single-layer PtTe2/Pd(100) by ML-r2SCAN+rVV10 with HSE06 band edges (remark: this method failed a lab check) → n-SBH 1.01 eV
single-layer MoSSe (S side down)/HfN(100) by ML-r2SCAN+rVV10 with HSE06 band edges (remark: this method failed a lab check) → n-SBH 0.36 eV
single-layer WSe2/Ag(100) by ML-r2SCAN+rVV10 with HSE06 band edges (remark: this method failed a lab check) → n-SBH 0.59 eV
single-layer BiOCl/NbC(100) by ML-r2SCAN+rVV10 with HSE06 band edges (remark: this method failed a lab check) → n-SBH -0.45 eV
single-layer Bi2Te3/Ti(0001) by ML-r2SCAN+rVV10 with HSE06 band edges (remark: this method failed a lab check) → n-SBH -0.61 eV
single-layer WS2/In(101) by ML-r2SCAN+rVV10 with HSE06 band edges (remark: this method failed a lab check) → n-SBH 0.35 eV
monolayer HfSe2 on Ta2Se by ML-r2SCAN+rVV10 with HSE06 band edges (remark: this method failed a lab check) → n-SBH 0.18 eV
single-layer WSi2N4/Td-WTe2 by ML-r2SCAN+rVV10 with HSE06 band edges (remark: this method failed a lab check) → n-SBH 1.58 eV